Formula & Symmetry & Functional & n(0) \\
\hline
Ba2InAs2F & P212121 & ML-r²SCAN+rVV10 shifted to the HSE06 gap & 2.82 \\
O12PuSb4 & Im-3, No. 204 & ML-r²SCAN shifted to the HSE06 gap & 1.98 \\
F3Lu & Pm-3m, No. 221 & ML-r²SCAN shifted to the HSE06 gap & 1.391 \\
As2Te3 & P1, No. 1 & ML-r²SCAN+rVV10 shifted to the HSE06 gap & 3.87 \\
BrO3TiY & C2/m, No. 12 & ML-r²SCAN shifted to the HSE06 gap & 2.04 \\
Co4Cu3GdO12 & Im-3, No. 204 & ML-r²SCAN+U shifted to the HSE06 gap & 2.85 \\
CsZr2(PO4)3 & R-3c & ML-r²SCAN shifted to the HSE06 gap & 1.68 \\
PtRb2SeTe & Imm2, No. 44 & ML-r²SCAN+rVV10 shifted to the HSE06 gap & 2.45 \\